# Approximate values from a learned model for real and hypothetical materials (not simulated directly)

Q: What does ML-r²SCAN+rVV10 with HSE06 band edges give for Cu(111)/YF3(001)?
A: The n-SBH is 4.50 eV.

Task: estimate the ML-r²SCAN+rVV10 with HSE06 band edges result for Pd(111) on Ta3N5(110) (pseudobrookite structure).
Answer: n-SBH 0.81 eV

Task: estimate the ML-r²SCAN+rVV10 with HSE06 band edges result for Co(0001)/AlF3(10−10).
Answer: n-SBH 2.87 eV

Q: What does ML-r²SCAN+rVV10 with HSE06 band edges give for TiAl(101)/LaGaO3(120)?
A: The n-SBH is 1.69 eV.

Q: What does ML-r²SCAN+rVV10 with HSE06 band edges give for Al(001) on ZrO2(101) (tetragonal zirconia structure)?
A: The n-SBH is 1.22 eV.

Task: estimate the ML-r²SCAN+rVV10 with HSE06 band edges result for Sb(0001) on SnO2(101) (rutile structure).
Answer: n-SBH -0.22 eV

Task: estimate the ML-r²SCAN+rVV10 with HSE06 band edges result for Ni(111)/LiCl(001).
Answer: n-SBH 3.82 eV

Q: What does ML-r²SCAN+rVV10 with HSE06 band edges give for Pt(001)/LiTaO3(11−20)?
A: The n-SBH is 2.04 eV.

Task: estimate the ML-r²SCAN+rVV10 with HSE06 band edges result for Hf(0001)/Na2O(111).
Answer: n-SBH 2.39 eV

Task: estimate the ML-r²SCAN+rVV10 with HSE06 band edges result for Cu3Au(111)/rutile-type GeO2(110).
Answer: n-SBH 0.58 eV

Task: estimate the ML-r²SCAN+rVV10 with HSE06 band edges result for Sn(100)/SrO(110).
Answer: n-SBH 1.27 eV

Q: What does ML-r²SCAN+rVV10 with HSE06 band edges give for Sb(0001)/AlF3(10−10)?
A: The n-SBH is 2.19 eV.

Task: estimate the ML-r²SCAN+rVV10 with HSE06 band edges result for Ru(0001)/NaF(001).
Answer: n-SBH 4.35 eV

Task: estimate the ML-r²SCAN+rVV10 with HSE06 band edges result for TiN(001) on WO3(001) (monoclinic tungsten trioxide structure).
Answer: n-SBH 0.10 eV

Task: estimate the ML-r²SCAN+rVV10 with HSE06 band edges result for Mg(0001)/AlF3(11−20).
Answer: n-SBH 1.81 eV

Task: estimate the ML-r²SCAN+rVV10 with HSE06 band edges result for W(110)/BaO-terminated BaZrO3(001).
Answer: n-SBH 0.88 eV

Q: What does ML-r²SCAN+rVV10 with HSE06 band edges give for Al(001)/Mg2SiO4(100)?
A: The n-SBH is 2.71 eV.

Task: estimate the ML-r²SCAN+rVV10 with HSE06 band edges result for Pt3Sn(111) on ScN(001) (rock salt structure).
Answer: n-SBH 0.08 eV

Q: What does ML-r²SCAN+rVV10 with HSE06 band edges give for Pb(111) on NaF(001) (rock salt structure)?
A: The n-SBH is 3.89 eV.

Task: estimate the ML-r²SCAN+rVV10 with HSE06 band edges result for Rh(111) on Al2O3(11−20) (corundum structure).
Answer: n-SBH 3.72 eV

Q: What does ML-r²SCAN+rVV10 with HSE06 band edges give for CuZn(110)/YTaO4(010)?
A: The n-SBH is 1.19 eV.

Task: estimate the ML-r²SCAN+rVV10 with HSE06 band edges result for CuZn(110)/ZnO(11−20).
Answer: n-SBH 0.25 eV

Q: What does ML-r²SCAN+rVV10 with HSE06 band edges give for Cu(111) on LaPO4(010) (monazite structure)?
A: The n-SBH is 3.62 eV.

Task: estimate the ML-r²SCAN+rVV10 with HSE06 band edges result for TiN(001)/polar orthorhombic hafnia-type HfO2(110).
Answer: n-SBH 2.04 eV

Task: estimate the ML-r²SCAN+rVV10 with HSE06 band edges result for Sn(100) on GeO2(100) (rutile structure).
Answer: n-SBH -0.30 eV

Q: What does ML-r²SCAN+rVV10 with HSE06 band edges give for Pd(111)/diamond-type C(001)?
A: The n-SBH is 4.44 eV.

Q: What does ML-r²SCAN+rVV10 with HSE06 band edges give for Tl(0001)/BaO(110)?
A: The n-SBH is 0.67 eV.

Q: What does ML-r²SCAN+rVV10 with HSE06 band edges give for Zn(0001) on C(110) (diamond structure)?
A: The n-SBH is 4.01 eV.

Task: estimate the ML-r²SCAN+rVV10 with HSE06 band edges result for Ta(110)/La2SiO5(100).
Answer: n-SBH 1.82 eV

Task: estimate the ML-r²SCAN+rVV10 with HSE06 band edges result for Rh(001)/LiGaO2(010).
Answer: n-SBH 1.86 eV

Task: estimate the ML-r²SCAN+rVV10 with HSE06 band edges result for Ir(111)/Li2SiO3(100).
Answer: n-SBH 4.31 eV